Estimates from a network trained on simulations for possibly hypothetical materials (not simulated directly).

Calculations on ZnGa2Te4 (zinc gallium telluride) (I-4) with ML-r2SCAN+rVV10 yield a predicted minimum direct band gap with spin-orbit coupling of 1.29 eV.

With ML-HSE, we obtain for Sb4S5Br2 (Pnma) a predicted minimum direct band gap with spin-orbit coupling of 2.22 eV.

With ML-r²SCAN, we obtain for CuHg2AsS4 (I-4) a predicted minimum direct band gap with spin-orbit coupling of 0.19 eV.

With ML-r²SCAN, we obtain for Rb3TaSb2W3O18 (P2/c) a predicted minimum direct band gap with spin-orbit coupling of 3.52 eV.

With ML-r2SCAN+rVV10, we obtain for K4NaAuN2 (P63/mmc) a predicted minimum direct band gap with spin-orbit coupling of 0.62 eV.

With ML-HSE, we obtain for Tl2CaF8 (C2/m) a predicted minimum direct band gap with spin-orbit coupling of 4.72 eV.

Calculations on AgTi2(PaO4)3 (R-3c) with ML-GW (G0W0 from r2SCAN) yield a predicted minimum direct band gap with spin-orbit coupling of 4.01 eV.

With ML-HSE, we obtain for Nb2O5 (niobium(V) oxide) (Pbam) a predicted minimum direct band gap with spin-orbit coupling of 4.07 eV.

With ML-HSE, we obtain for MgSrCa2Sb2O (I4mm) a predicted minimum direct band gap with spin-orbit coupling of 1.18 eV.

Calculations on Sr4Sb2Se (I-42d) with ML-r2SCAN+rVV10 yield a predicted minimum direct band gap with spin-orbit coupling of 1.45 eV.

Calculations on K2RbScF6 (Fm-3m) with ML-HSE yield a predicted minimum direct band gap with spin-orbit coupling of 8.49 eV.

Calculations on Sr3Be3SnH8 (P1) with ML-r²SCAN yield a predicted minimum direct band gap with spin-orbit coupling of 1.85 eV.

With ML-HSE, we obtain for K3SnBa2F9 (P-3m1) a predicted minimum direct band gap with spin-orbit coupling of 5.03 eV.

Calculations on MgCdZn2S4 (I-4) with ML-HSE yield a predicted minimum direct band gap with spin-orbit coupling of 3.19 eV.

With ML-HSE, we obtain for Ba2Pt(IO3)6 (R-3) a predicted minimum direct band gap with spin-orbit coupling of 4.02 eV.

With ML-HSE, we obtain for SrBe2Si2O7 (Cmm2) a predicted minimum direct band gap with spin-orbit coupling of 7.57 eV.

With ML-r2SCAN+rVV10, we obtain for Rb3NbTeSe3 (R3m) a predicted minimum direct band gap with spin-orbit coupling of 1.88 eV.

Calculations on Ca2HgAs2 (Cmc21) with ML-HSE yield a predicted minimum direct band gap with spin-orbit coupling of 0.79 eV.

Calculations on TiNb4AlNO9 (Pm) with ML-HSE yield a predicted minimum direct band gap with spin-orbit coupling of 1.34 eV.

With ML-GW (G0W0 from r2SCAN), we obtain for PaZnBiO5 (C2/m) a predicted minimum direct band gap with spin-orbit coupling of 4.31 eV.

Calculations on MgCePa2O8 (I-4m2) with ML-r²SCAN yield a predicted minimum direct band gap with spin-orbit coupling of 2.13 eV.

Calculations on Li2ZnBr4 (lithium zinc bromide) (I-42m) with ML-HSE yield a predicted minimum direct band gap with spin-orbit coupling of 5.12 eV.

Calculations on AgHg2AlTe4 (I-42m) with ML-r2SCAN+rVV10 yield a predicted minimum direct band gap with spin-orbit coupling of 0.32 eV.

With ML-HSE, we obtain for GaTeBr (Pmn21) a predicted minimum direct band gap with spin-orbit coupling of 2.72 eV.